# Learned estimates of DFT results for possibly hypothetical materials (not simulated directly)

When Ni(111) on MoB(112) (α-MoB structure) is calculated with ML-r²SCAN+rVV10 (remark: this method failed a lab check), the work of separation (WoS) is 4.51 J/m². When Cr(110) on MoSi2(110) (molybdenum disilicide structure) is calculated with ML-r²SCAN+rVV10 (remark: this method failed a lab check), the work of separation (WoS) is 4.38 J/m². When a Ca(111) contact to CdTe(100) is calculated with ML-r²SCAN+rVV10 with HSE06 band edges (remark: this method failed a lab check), the n-type Schottky barrier height is 0.06 eV. When tetragonal TiRhMg6 (P4/mmm) is calculated with ML-r2SCAN, the heat of formation is -0.14 eV per atom. We ran ML-r²SCAN+rVV10 on Ca2Ga2O5(010) with a W5Si3(100) overlayer (remark: this method failed a lab check) and found that its work of interfacial separation is 1.88 J/m². When CoRhO(PO4) (Pnma) (at 300 K) is calculated with ML-r²SCAN+U, the lattice thermal conductivity without isotope scattering is 5.9 W/mK. When Pa-3 ZnSe2(110) on R-3m RbLuSe2(10-14) is calculated with ML-r²SCAN+rVV10 with HSE06 band edges, the VBO (ZnSe2 − RbLuSe2) is 0.06 eV. When tetragonal Mg2As (I4/mmm) is calculated with ML-r²SCAN+rVV10, the shear modulus G is 34.0 GPa. We ran ML-r²SCAN+rVV10 on Pt(111) on Nb-ended Nb2AlC(0001) (211 MAX structure) (remark: this method failed a lab check) and found that its work of separation (WoS) is 6.06 J/m². We ran ML-r²SCAN with HSE06 band edges on 4H-SiC(0001) covered by Hf3Rh5 (remark: this method failed a lab check) and found that its n-type Schottky barrier height is 1.40 eV. We ran ML-r2SCAN on tetragonal Zn3BeAl8O16 (P-4m2) and found that its ε∞ is 3.18. We ran ML-r2SCAN on hexagonal ordered NbSe0.25S0.75 (P-6m2) and found that its heat of formation is -1.04 eV per atom. We ran ML-r2SCAN on cubic TcPdGa2 (111) (Fm-3m) and found that its surface energy σ is 1.52 J/m². We ran ML-HSE06 + SOC on Ge/Si0.1875Ge0.6875Sn0.125 on Si0.25Ge0.75(110) (remark: this method failed a lab check) and found that its VBO (Ge − Si0.1875Ge0.6875Sn0.125) is -0.09 eV. We ran ML-r²SCAN with HSE06 band edges on GaAs(001) covered by TiRe (remark: this method failed a lab check) and found that its n-type Schottky barrier height is 0.54 eV. We ran ML-r2SCAN on the crystalline Ti3Ir–a-ZrO2 interface (remark: a learned potential made the glass) and found that its ideal work of separation with unrelaxed surfaces is 4.70 J/m². We ran ML-r²SCAN+rVV10 on NaGa7Pb4I24 (P2/m) (remark: without LO-TO splitting) and found that its highest optical phonon frequency at Γ is 229 cm⁻¹. When InP(110) covered by Sc5Si3 is calculated with ML-r²SCAN with HSE06 band edges (remark: this method failed a lab check), the n-type Schottky barrier height is 0.21 eV. When monoclinic K3Pb2PaS6 (C2/m) is calculated with ML-r²SCAN+rVV10 and PBEsol, the ε∞ is 6.26. We ran ML-r2SCAN on amorphous Ga90Zn10 oxide (remark: a learned potential made the glass) and found that its static dielectric constant ε0 is 11.3. We ran ML-r2SCAN on the (011) surface of HfGaGe (Cmcm) and found that its electron work function is 4.23 eV. We ran ML-r2SCAN on monoclinic CaBiO2Br (10-2) (P21/m) (from the bulk band edges) and found that its ionization energy is 5.90 eV. We ran ML-r2SCAN on YMn5Al7 (Cm) and found that its K0 is 85 GPa. We ran ML-r²SCAN with HSE06's shift on YTaTiOx glass (Y:Ta:Ti = 53:26:21) (remark: a learned potential made the glass; this method failed a lab check) and found that its estimated Tauc-plot optical bandgap is 4.56 eV.